Learned estimates of DFT results for possibly hypothetical materials (not calculations):

Formula & Symmetry & System & Method & Result \\
\hline
LaHoMg₂I₂O₁₂ & P2₁ & - & ML-r²SCAN & effective mass (holes) 10.2 m_e \\
Y₃ScSi₃ & R3c & - & ML-r²SCAN & average linear thermal expansion coefficient at room temperature 10.3 ppm/K \\
ScZrCN & P4/mmm & neutral Sc-site vacancy, Sc-rich & ML-r²SCAN & defect formation enthalpy ΔH_f 7.79 eV \\
orthorhombic Na₂PtO₂(001) covered by cubic Ge(100) & - & - & ML-r2SCAN+rVV10 with HSE06 band edges & barrier height for holes going from Ge to Na₂PtO₂ 1.41 eV \\
Mn₂P₂O₇ & C2/m & (001)-oriented surface, from the bulk band edges & ML-HSE & VBM depth below vacuum 7.45 eV \\
C₆H₁₄Cl₅MoN₂O₂ & P1̄ & - & ML-HSE & predicted E_g 2.70 eV \\
Al2VRh & P4/mmm & - & ML-r²SCAN & predicted E_g 0.00 eV \\
Sr₂OS & Pmn2₁ & at 300 K & ML-r2SCAN+rVV10 & lattice thermal conductivity κ_pure of isotopically pure material 4.2 W/m-K \\